At the ML-r2SCAN level, Al1 Ca1 F6 K1 (P321) shows a largest shear piezoelectric strain coefficient of 2.0 pC/N.